Estimates only: a machine-learned model predicted what each named method would give, and no value below is a calculation or measurement. Some random noise has been added.

Evaluating the interstitial trapping energy (energy before capture minus energy after, neutral charge states throughout) for a vacancy with three B on neighbouring lattice sites in diamond cubic Si (Fd-3m) with hafnium at an interstitial site attached with estimated HSE06 gives 4.8 eV.
The table lists the estimated HSE06 total complex binding energy (summed formation energies of the neutral constituents minus that of the neutral cluster) for the dopant-decorated vacancy Zn3GaV in Si-I as about 6.5 eV.
With the estimated HSE06 functional, the trap binding energy (last interstitial only, all species neutral, positive if trapped) for diamond cubic Si (Fd-3m) containing a single platinum interstitial attached to a dopant-vacancy complex of composition GeV works out to 4.81 eV.
For the complex binding energy (energy released on pairing) for neutral defects of a pair made of a Hf interstitial and S at a substitutional site in α-germanium, estimated HSE06 yields 2.0 eV.
[estimated HSE06] The binding energy (positive if they attract) (between neutral defects) for a pair made of W in an interstitial position and substitutional vanadium in silicon-I is about 2.09 eV.
In this work, the E_bind for neutral defects (isolated defects minus complex) for the W–S complex (W_Ge–S_i) in diamond-cubic Ge (Fd-3m) at the estimated HSE06 level is 1.28 eV.
This section concerns an extra vanadium atom between lattice sites trapped by a vacancy with three P on neighbouring lattice sites in germanium (Ge), whose sequential binding energy (energy with which the preformed neutral cluster holds one further neutral interstitial) in estimated HSE06 is about 3.8 eV.
Result for the Li–Mn complex (Li_Ge–Mn_Ge) in zinc-blende Si₀.₅Ge₀.₅ (an ordered alloy), estimated HSE06 level, pairing energy for neutral defects (isolated defects minus complex): 0.9 eV.
